Surrogate-model predictions for materials that may not exist (not first-principles results)

crystal & space group & system & method & remark & result \\
\hline
Ta2Se/PbI2 monolayer contact & - & - & ML-r2SCAN+rVV10 & - & unrelaxed work of separation W_sep 0.22 J/m^2 \\
DyH2(111) [Fm-3m] on a Ga2O3(0001) [R-3c] substrate & - & - & ML-r2SCAN+rVV10 & this method failed a lab check & separation work 1.79 J/m^2 \\
Ti2WO7 & P1 & - & ML-PBEsol+U & - & total (electronic + ionic) dielectric constant 50.6 \\
cubic WYBaRbO6 & F-43m, #216 & - & ML-HSE06 hybrid DFT & - & estimated energy band gap 3.90 eV \\
amorphous TeNbTiOx (Te:Nb:Ti = 50:37:13) & - & - & ML-r2SCAN meta-GGA & a learned potential made the glass & static dielectric constant 25.4 \\
Ca(001)/SrO-terminated cubic perovskite-structured SrTiO3(001) & - & - & ML-r2SCAN+rVV10 with HSE06 band edges & - & n-SBH -0.01 eV \\
TmTl(110) [Pm-3m]/SrSe(100) [Fm-3m] contact & - & - & ML-r2SCAN+rVV10 with HSE06 band edges & this method failed a lab check; 4f levels left out & n-SBH 0.36 eV \\
cubic iridium (Ir) & Fm-3m, #225 & isolated Ni impurity & ML-r2SCAN meta-GGA & - & solution energy relative to the elemental solute 0.22 eV \\
tetragonal Sc2La2AsPO2 & P4mm, #99 & - & ML-r2SCAN meta-GGA & - & ΔE_f -2.50 eV/atom \\
crystalline Zn3Y–amorphous HfO2 interface & - & - & ML-r2SCAN meta-GGA & a learned potential made the glass & unrelaxed work of separation 2.56 J/m^2 \\
tetragonal ZnMg2Si2O7 & P-421m, #113 & - & ML-r2SCAN meta-GGA & - & total (electronic + ionic) dielectric constant 6.00 \\
monoclinic GaTiCe & C2/m, #12 & (131) surface plane & ML-r2SCAN meta-GGA & - & work function Φ 3.43 eV \\